Estimates, from a fitted model

# ML-estimated melting temperature [K]; ML-estimated Young's modulus [GPa]
Rb2PdF4, 942, 33
Ge₂B₇, 1648, 300
Cs3CeBr6, 984, 16
TmNiTl, 1358, 90
EuMgAsF, 1646, 90
Tc₄H₁₂C₂₃ClO₆F₃, 612, 20
Mg₈SnO₆, 2136, 180
InSeCl (space group No. 14), 877, 29
EuNi₂, 1372, 100
C6Br6, 574, 16
LaO, 2674, 170
LuAg₃.₆Pd₀.₄, 1243, 100
MnGa₂, 1073, 150
Ti₃In (space group No. 123), 1664, 130
Pt₀.₁₉₄Se₀.₇₇₆S₂, 540, 27
LuScO₃, 2445, 230